# Surrogate-model predictions for possibly hypothetical materials

According to ML-r²SCAN, Ba<sub>3</sub>Zr<sub>2</sub>Al<sub>9</sub>Cu<sub>3</sub>Pt<sub>9</sub> in R-3m has an incompressibility of 88 GPa.
At the ML-r²SCAN level, TiVSi in P-62m shows an incompressibility of 162 GPa.
According to ML-GGA-PBEsol, InGaSb<sub>4</sub> in F222 has an incompressibility of 38.8 GPa.
At the ML-r²SCAN+U level, Ca<sub>7</sub>TiMn<sub>4</sub>V<sub>2</sub>O<sub>20</sub> in R3 shows an incompressibility of 150 GPa.
At the ML-r²SCAN level, YZr<sub>2</sub>Fe<sub>2</sub> in P4/mbm shows an incompressibility of 86 GPa.
At the ML-r²SCAN level, BaZn<sub>3</sub>Al<sub>2</sub> in P6/mmm shows an incompressibility of 56 GPa.
According to ML-r²SCAN, Bi<sub>2</sub>IrO<sub>6</sub> in R-3 has an incompressibility of 70 GPa.
At the ML-r²SCAN+U level, CuHAsO<sub>4</sub>·H<sub>2</sub>O in P-1 shows an incompressibility of 45.7 GPa.